Calculated results with some random noise added

N migration by the vacancy mechanism in AlAs [F-43m] (zinc-blende, on As's site, paired with a vacancy of As, charge -1) was studied in approximate r2SCAN, where its migration barrier (in all three dimensions) equals 2.16 eV. W migration by the interstitial mechanism in ZnS [F-43m] (zinc-blende, charge 0) was studied in approximate r2SCAN (remark: The program warned of excitonic_instability at the lowest form or on the highest hop, so an electronic state may not be the lowest; At the highest saddle the closed shell isn't the lowest electronic state; If the spin changes on the way, to 4 unpaired electrons, the barrier in r2SCAN could be as low as 0.61 eV; If the spin changes on the way, to 4 unpaired electrons, the barrier in HSE06 could be as low as 0.64 eV; If the spin changes on the way, to 2 unpaired electrons, the barrier in r2SCAN in the smaller cell could be as low as 0.98 eV), where its migration barrier (in all three dimensions) equals 1.32 eV. Interstitial Hf ($\mathrm{Hf_{i}}$) diffusion in θ-Al$_{2}$O$_{3}$ (q = +2) was studied in approximate r2SCAN (remark: r2SCAN's barrier changed by +0.30 eV from the smaller supercell to the larger, so it may not be converged in the cell's size), where its migration barrier (along [0 1 0]) equals 2.28 eV. Within approximate r2SCAN, Te migration by the vacancy mechanism in SiC [F-43m] (3C, on Si's site, paired with a vacancy of Si, charge 0) (remark: r2SCAN's barrier changed by +0.47 eV from the smaller supercell to the larger, so it may not be converged in the cell's size; The program warned of excitonic_instability at the lowest form or on the highest hop, so an electronic state may not be the lowest; At the highest saddle the closed shell isn't the lowest electronic state) is found to have a migration barrier (in all three dimensions) of 5.41 eV. Within approximate r2SCAN, Ga migration by the interstitial mechanism in GeO2 [P3121] (α-quartz, charge +3) is found to have a migration barrier (along [0 0 1]) of 0.5 eV. As migration by the interstitial mechanism in BN [P63/mmc] (hexagonal, charge +1, unpaired electrons: 2) was studied in approximate r2SCAN, where its migration barrier (within the (0 0 1) plane) equals 0.04 eV. Interstitial W ($\mathrm{W_{i}}$) diffusion in hexagonal La$_{2}$O$_{3}$ (q = +6) was studied in approximate HSE06, where its migration barrier (within the (0 0 1) plane) equals 1.73 eV. Interstitial Ti ($\mathrm{Ti_{i}}$) diffusion in zinc blende GaP (q = +1, unpaired electrons: 3) was studied in approximate HSE06, where its migration barrier (in all three dimensions) equals 1.27 eV. Within approximate HSE06, O-vacancy-assisted migration of O-site C in monoclinic HfO$_{2}$ (q = 0) is found to have a migration barrier (along [0 1 0]) of 2.94 eV. Within approximate HSE06, interstitial Pd ($\mathrm{Pd_{i}}$) diffusion in β-Ga$_{2}$O$_{3}$ (q = +2) is found to have a migration barrier (along [0 1 0]) of 0.9 eV. Interstitial Pd ($\mathrm{Pd_{i}}$) diffusion in ordered zinc blende InGaAs$_{2}$ (q = 0) was studied in approximate HSE06, where its migration barrier (within the (0 0 1) plane) equals 0.58 eV. Interstitial Mn ($\mathrm{Mn_{i}}$) diffusion in diamond-cubic C (q = +1) was studied in approximate HSE06, where its migration barrier (in all three dimensions) equals 1.7 eV. Within approximate r2SCAN, Ti-vacancy-assisted migration of Ti-site Mn in rock salt TiN is found to have a migration barrier (in all three dimensions) of 3.5 eV. Interstitial Br ($\mathrm{Br_{i}}$) diffusion in ordered crystalline InGaZnO$_{4}$ (q = -1) was studied in approximate HSE06 (remark: r2SCAN's barrier changed by -0.40 eV from the smaller supercell to the larger, so it may not be converged in the cell's size; In r2SCAN another form that isn't compact lies up to 0.2 eV below the one that the barrier counts from), where its migration barrier (along [0 1 0]) equals 1.29 eV. Within approximate r2SCAN, Au migration by the interstitial mechanism in SiGe [F-43m] (ordered zinc-blende, charge +1) is found to have a migration barrier (in all three dimensions) of 0.51 eV. Within approximate r2SCAN, Ti migration by the interstitial mechanism in LaAlO3 [R-3c] (rhombohedral, charge +4) (remark: In r2SCAN a form with the displaced host atom further from the guest, or the host further rearranged, lies up to 0.3 eV below the lowest compact form) is found to have a migration barrier (in all three dimensions) of 2.48 eV.